Calculated results with some random noise added

crystal & symmetry & case & functional & remark & result \\
\hline
polar orthorhombic HfO2 & - & nearest-neighbor pair of a Ta_Hf substitution and scandium on the hafnium site & approximate HSE06 & some electrons of Sc_Hf–Ta_Hf(-8) may be the host's own; Sc_Hf–Ta_Hf(-8) may not be converged; some electrons of Ta_Hf(-5) may be the host's own; Ta_Hf(-5) may not be converged & binding energy of the -8 complex -0.56 eV \\
4H-SiC & - & single H interstitial as a nearest neighbour of an extra N atom between lattice sites & approximate HSE06 & N_i can rearrange into a lower defect & binding energy (attraction positive) for H_i(+1) + N_i(-1) → H_i–N_i(0) 3.33 eV \\
monoclinic ZrO2 & P21/c & Ti substituting for Zr beside a Si atom occupying a Zr site & approximate HSE06 & the host may rearrange around Si_Zr–Ti_Zr(+3); the host may rearrange around Ti_Zr(+2) & binding energy with the Fermi level at the host's own trapped hole's level 0.52 eV \\
silicon & - & indium in place of one silicon atom next to interstitial hydrogen & approximate HSE06 & - & association energy for In_Si(-1) + H_i(+1) → In_Si–H_i(0) 1.2 eV \\
rutile TiO2 & P42/mnm & complex of substitutional Nb on the Ti site and an empty O lattice site at nearest-neighbour separation & approximate HSE06 & sensitive to the host's soft mode & stabilization energy of the pair in Nb_Ti(0) + v_O(0) → Nb_Ti–v_O(0) -0.53 eV \\